| Compound | Symmetry | Functional | Remark | Result |
|---|---|---|---|---|
| BaMgZr10Ni12 | Cm | ML-r2SCAN meta-GGA | - | K 108 GPa |
| Na2Al2SnS6 | P21/m | ML-r2SCAN meta-GGA | - | negative ratio of transverse to axial strain 0.273 |
| B2CaO6Te | R-3 | ML-r²SCAN shifted to the HSE06 gap | - | predicted optical absorption onset relative to Eg 0.100 eV |
| a-Ni0.4W0.22Ta0.13B0.25 | - | ML-r2SCAN meta-GGA | a learned potential made the glass | mean coordination number 11.8 |
| Na6I5Cl | C2/m | ML-r²SCAN+rVV10 | - | SOC-corrected formation energy -1.59 eV atom⁻¹ |
| MnGeSe | R-3m | ML-r²SCAN+rVV10 | - | electron effective mass in the ab plane 0.47 mₑ |
| Ag7Sn | Fm-3m | ML-r2SCAN meta-GGA | - | DOS at the Fermi level (SOC included) 0.243 per eV per atom |
| Ba3GeS5 | Pnma | ML-r²SCAN+rVV10 and r²SCAN | - | electron polaron binding energy 77 meV |